Compound  Space group  Functional  Photon energy at which the direct absorption coefficient reaches 10 μm⁻¹ [eV]
Mg8Zn4Sb6S27  P-1  ML-r²SCAN shifted to the HSE06 gap  3.14